Approximate values from a learned model (not simulated directly)

## SrNiO2 (Cmcm), oxygen interstitial migration, ion charge: -2, path: the easiest
ML-r2SCAN+U on a learned potential's paths results
E_mig: 1.4 eV

## ZnV2O4 (P2_1/c), vacancy-mediated zinc self-diffusion, ion charge: 2, path: the easiest
ML-r2SCAN+U on a learned potential's paths results
E_mig: 0.5 eV

## BaPd2Se3 (P4_12_12), vacancy-mediated barium self-diffusion, ion charge: 1, path: the easiest
ML-r2SCAN+rVV10 on a learned potential's paths results
E_mig: 1.2 eV

## Sc2NiAs (Amm2), Sc migration by the interstitial mechanism, path: the easiest
ML-r2SCAN+rVV10 on a learned potential's paths results
E_mig: 0.6 eV

## NiBO2 (I-42d), vacancy-mediated oxygen self-diffusion, ion charge: -2, path: the easiest
ML-HSE06 on a learned potential's paths results
E_mig: 1.2 eV

## NaNbSeS (P6_3mc), sodium interstitial migration, ion charge: 2, path: the easiest
ML-HSE06 on a learned potential's paths results
E_mig: 0.3 eV

## SrPd (Pm-3m), strontium interstitial migration, path: the easiest
ML-r2SCAN on a learned potential's paths results
E_mig: 0.2 eV

## AuCAs (Cmcm), vacancy-mediated carbon self-diffusion, path: the easiest
ML-r2SCAN on a learned potential's paths results
E_mig: 1.9 eV

## Tm2S3 (P2/m), thulium interstitial migration, ion charge: 1, path: the easiest
ML-HSE06 on a learned potential's paths results
E_mig: 2.0 eV

## Ag4Ta3NbO12 (R3), silver interstitial migration, ion charge: 1, path: the easiest
ML-HSE06 on a learned potential's paths results
E_mig: 0.4 eV

## Th2CoB10 (Pbam), B migration by the vacancy mechanism, path: the easiest
ML-r2SCAN on a learned potential's paths results
E_mig: 1.1 eV

## ZnGa2NiGe2 (R-3m), vacancy-mediated nickel self-diffusion, path: the easiest
ML-r2SCAN on a learned potential's paths results
E_mig: 1.6 eV

## Mg2W3O8 (P6_3mc), vacancy-mediated magnesium self-diffusion, ion charge: 2, path: the easiest
ML-HSE06 on a learned potential's paths results
E_mig: 1.1 eV

## Rh3Al (P6_3/mmc), rhodium interstitial migration, path: the easiest
ML-r2SCAN on a learned potential's paths results
E_mig: 0.4 eV

## antiperovskite Sr3GeO (Pnma), strontium interstitial migration, ion charge: 2, path: the easiest
ML-r2SCAN+rVV10 on a learned potential's paths results
E_mig: 0.2 eV

## Li2Si(CN2)3 (R-3c), lithium interstitial migration, ion charge: 2, path: the easiest
ML-HSE06 on a learned potential's paths results
E_mig: 0.4 eV

## GaAl7Sb8 (P3m1), Sb migration by the interstitial mechanism, charge: 2, path: the easiest
ML-r2SCAN on a learned potential's paths results
E_mig: 0.6 eV

## Ag2CdSiTeSe3 (Cm), vacancy-mediated silver self-diffusion, ion charge: 1, path: the easiest
ML-HSE06 on a learned potential's paths results
E_mig: 0.4 eV

## Pr3WO6(BO3) (P6_3), vacancy-mediated tungsten self-diffusion, ion charge: 3, path: the easiest
ML-r2SCAN on a learned potential's paths results
E_mig: 2.7 eV

## PdMnO3 (R-3), Pd migration by the vacancy mechanism, charge: 1, path: the easiest
ML-r2SCAN on a learned potential's paths results
E_mig: 1.8 eV

## CsHgF3 (Pm-3m), Cs migration by the vacancy mechanism, charge: 1, path: the easiest
ML-r2SCAN on a learned potential's paths results
E_mig: 1.3 eV

## Sc3N4 (P4/mnc), vacancy-mediated scandium self-diffusion, path: the easiest
ML-r2SCAN on a learned potential's paths results
E_mig: 1.7 eV

## La3Hf3CoC5 (C2/m), La migration by the vacancy mechanism, path: the easiest
ML-r2SCAN+rVV10 on a learned potential's paths results
E_mig: 1.5 eV

## NaErSe2 (R-3m), Se migration by the vacancy mechanism, charge: -2, path: the easiest
ML-r2SCAN on a learned potential's paths results
E_mig: 1.6 eV

## ordered Mg0.5Zn0.5S (Pmc2_1), vacancy-mediated magnesium self-diffusion, ion charge: 2, path: the easiest
ML-r2SCAN on a learned potential's paths results
E_mig: 0.9 eV

## NaSr6Ti9O16 (C2/m), O migration by the interstitial mechanism, path: the easiest
ML-r2SCAN+rVV10 on a learned potential's paths results
E_mig: 1.0 eV

## PuB6O12 (Cm), oxygen interstitial migration, path: the easiest
ML-r2SCAN on a learned potential's paths results
E_mig: 0.9 eV

## BaZnCl4 (Pnna), vacancy-mediated chlorine self-diffusion, ion charge: -1, path: the easiest
ML-r2SCAN+rVV10 on a learned potential's paths results
E_mig: 0.3 eV

## Li2CdSnS4 (I-42m), vacancy-mediated lithium self-diffusion, ion charge: 1, path: the easiest
ML-HSE06 on a learned potential's paths results
E_mig: 0.8 eV

## SrTbNaTe3 (Cmcm), sodium interstitial migration, ion charge: 1, path: the easiest
ML-r2SCAN+rVV10 on a learned potential's paths results
E_mig: 0.4 eV

## Ba2Bi2O5 (Pnma), vacancy-mediated barium self-diffusion, ion charge: 2, path: the easiest
ML-r2SCAN on a learned potential's paths results
E_mig: 1.2 eV

## ZrSc3Cr3NiP4 (P2/m), Cr migration by the vacancy mechanism, path: the easiest
ML-r2SCAN on a learned potential's paths results
E_mig: 1.9 eV